Properties predicted by machine learning for known or invented materials (not first-principles results)

Formula & Symmetry & Functional & Electron-phonon resistivity at 300 K [μΩ cm] \\
\hline
Hf2 Mo3 N6 & P6$_3$/mcm & ML-DFT (PBEsol) & 100 \\
In1 Zn2 & Fd$\bar{3}$m & ML-DFT (PBEsol) & 8.0 \\
YV3B8 & P6/mmm & ML-DFT (r2SCAN) & 14.2 \\
Rb2 Zn3 & Immm & ML-PBEsol + spin-orbit coupling & 43.3 \\
Y2Si4BMoRu2 & Cmm2 & ML-DFT (r2SCAN) & 60 \\
Bi2 Pt2 Y1 & P2$_1$/c & ML-DFT (r2SCAN) & 62 \\
Si1 Ta2 V3 & P6$_3$/mmc & ML-PBEsol + spin-orbit coupling & 71 \\
As1 Hg1 Ni5 & P$\bar{1}$ & ML-DFT (r2SCAN) & 18.3 \\
Zr12S15N2O & P-1 & ML-DFT (r2SCAN) & 191 \\
Co2 Ge1 In1 & Fm$\bar{3}$m & ML-DFT (PBEsol) & 15.7 \\
In2 La3 Mg1 & R$\bar{3}$ & ML-DFT (r2SCAN) & 138 \\
Cr6 N4 V1 & Cmcm & ML-DFT (r2SCAN) & 85 \\
C1 Co2 In2 Y2 & P4$_2$/mmc & ML-DFT (r2SCAN) & 53 \\
Cu2 Na1 O3 & Pmmn & ML-DFT (PBEsol) & 21.1 \\
Ag6 Sc1 Zn1 & Amm2 & ML-DFT (r2SCAN) & 14.1 \\
Ir3 Ti3 Zr1 & P2 & ML-DFT (r2SCAN) & 100 \\
B6 Mn1 Sc1 Zr1 & Pbam & ML-DFT (PBEsol) & 27.2 \\
Si3 Sr3 Y2 & P2$_1$/c & ML-DFT (PBEsol) & 183 \\
CaPdP & P63/mmc & ML-DFT (r2SCAN) & 26.5 \\
Si4 Ti3 & P4$_2$/nmc & ML-DFT (r2SCAN) & 39.7 \\
SrMgIn6 & P4/mmm & ML-PBEsol + spin-orbit coupling & 23.2 \\
DyGaB4 & Cmmm & ML-DFT (PBEsol) & 12.0 \\
Eu1 Fe2 Si2 & I4/mmm & ML-DFT (PBEsol) & 24.9 \\
N1 Ni3 Zn1 & I4/mmm & ML-DFT (PBEsol) & 44.1 \\